Machine-learning estimates, not calculations

We ran ML-estimated hybrid DFT (HSE06) on substitutional Co next to interstitial vanadium in diamond cubic Si and found that its association energy (positive = bound) for $\mathrm{Co_{Si}}^{-1}$ + $\mathrm{vanadium_{i}}^{+1}$ → ($\mathrm{Co_{Si}}$–$\mathrm{vanadium_{i}}$)$^{0}$ is 1.36 eV.

When Bi on C's site next to Ru on C's site in 3C-SiC (F-43m) is calculated with ML-predicted hybrid DFT (HSE06) (remark: shallow levels aren't counted), the transition level ε(+2/+3) measured from the VBM is 1.19 eV.

We ran ML-hybrid DFT (HSE06) on the Nb-H pair ($\mathrm{Nb_{La}}$–$\mathrm{H_{i}}$) in A-type La$_{2}$O$_{3}$ and found that its association energy (positive = bound) for $\mathrm{Nb_{La}}^{-1}$ + $\mathrm{H_{i}}^{-1}$ → ($\mathrm{Nb_{La}}$–$\mathrm{H_{i}}$)$^{-2}$ is 0.2 eV.

We ran ML-hybrid DFT (HSE06) on the Si-vacancy pair (SiO–VO) in monoclinic ZrO$_{2}$ (#14) and found that its association energy (positive = bound) for Fermi level at the conduction band minimum is 0.4 eV.

We ran ML-estimated hybrid DFT (HSE06) on the P-S pair (PHf–SO) in monoclinic HfO$_{2}$ (#14) and found that its association energy (positive = bound) for $\mathrm{P_{Hf}}^{-3}$ + $\mathrm{S_{O}}^{0}$ → ($\mathrm{P_{Hf}}$–$\mathrm{S_{O}}$)$^{-3}$ is 1.52 eV.

We ran ML-estimated hybrid DFT (HSE06) on the Al-Fe pair ($\mathrm{Al_{Ga}}$–$\mathrm{Fe_{i}}$) in wurtzite GaN (#186) (remark: shallow levels aren't counted) and found that its transition level ε(+1/+2) measured from the VBM is 0.9 eV.

When the Be-Cl pair (BeMo–ClS) in molybdenite (MoS$_{2}$) (#194) is calculated with ML-estimated hybrid DFT (HSE06), the association energy (positive = bound) for $\mathrm{Be_{Mo}}^{-2}$ + $\mathrm{Cl_{S}}^{+1}$ → ($\mathrm{Be_{Mo}}$–$\mathrm{Cl_{S}}$)$^{-1}$ is 1.67 eV.

We ran ML-estimated hybrid DFT (HSE06) on Ga on Al's site next to N on O's site in θ-Al2O3 (C2/m) and found that its association energy (positive = bound) for neutral defects is 0.05 eV.